amorphous SiO2/HfO2 with an oxide layer of 75% Ce and 25% Ra was studied in ML-r²SCAN (remark: a learned potential made the glass; this method failed a lab check; the HfO2 is largely crystalline), where its threshold shift equals -0.630 V.